Calculated results with some random noise added

approximate HSE06 predicts that the Sn_Ga-F_i complex in InGaZnO4 [P2/m] (an ordered alloy) (remark: F_i can rearrange into a lower defect) has a binding energy (positive if they attract) (Fermi level at the valence band's top) of -0.24 eV. approximate HSE06 predicts that a single Si atom replacing Zr paired with the O vacancy at nearest-neighbour distance in monoclinic ZrO2 has a pair binding energy at total charge +2 of 1.5 eV. approximate HSE06 predicts that Cd at a site normally held by Ga as a nearest neighbour of a single Be atom replacing Ga in wurtzite GaN has a binding energy of the complex formed via Be_Ga(-1) + Cd_Ga(-1) → Be_Ga–Cd_Ga(-2) of -0.47 eV. approximate HSE06 predicts that Pt on Si's site next to interstitial Na in diamond cubic Si [Fd-3m] has a binding energy of the 0 complex of 0.45 eV. approximate HSE06 predicts that a complex of one Se atom in place of a host As atom and interstitial H at nearest-neighbour separation in zinc-blende GaAs has a binding energy (positive if they attract) (between neutral defects) of 1.41 eV. approximate HSE06 predicts that the La_Hf substitutional defect next to the Ba_Hf substitutional defect in monoclinic HfO2 has a binding energy (Fermi level at mid-gap) of -0.33 eV. approximate HSE06 gives the F_O substitutional defect and substitutional Ti on the Al site side by side in alpha-Al2O3 [R-3c] a binding energy of the complex formed via F_O(+1) + Ti_Al(+1) → F_O–Ti_Al(+2) of -0.51 eV.